About these data: all values are estimated by a machine-learned model of the named method and are neither calculated nor measured. Some random noise has been added.

Modelling an adsorbed W atom adjacent to S at a site normally held by Se in monolayer WSe2 with ML-predicted HSE06, one finds that the binding energy (neutral pair relative to its separate neutral parts, positive if bound) is about 0.43 eV.
Method: ML-predicted r2SCAN; property: dopant segregation energy (best interface site relative to the semiconductor interior, negative if the interface is preferred); structure: a single Te atom replacing Si at an interface site in the MoNi3 (relaxed from COD 1522820)/Si(110) stack (remark: an idealized interface); value: -1.7 eV.
The entry for a single Bi atom replacing Ge in the interfacial region of amorphous La0.6Al0.4O1.5/Ge(001) (remark: an idealized interface; a learned potential made the glass) records the ML-predicted r2SCAN interfacial dopant segregation energy as -0.5 eV.
For a system consisting of a vacancy with two N and two Zn on neighbouring lattice sites in silicon, the ML-predicted HSE06 cluster binding energy (isolated neutral vacancy and dopants minus the neutral cluster) is 7.96 eV.
Note that the ML-predicted HSE06 neutral complex binding energy for Cr at a site normally held by Si directly beside an interstitial Mn atom in zircon, ZrSiO4 is about 4.5 eV.
The table lists the ML-predicted r2SCAN relaxed interfacial work of separation for a layer of Sn(100) on a substrate of SiO2(111) (α-cristobalite structure) with 3.8 atoms/nm² of Cl sandwiched between them (remark: not checked against measurements) as 0.23 J/m2.
For a system consisting of a complex of Ga on the La sublattice and a vacancy left by a missing La atom at nearest-neighbour separation in hexagonal La2O3, the ML-predicted HSE06 complex binding energy (sum of the two neutral formation energies minus that of the neutral pair) is about -0.2 eV.
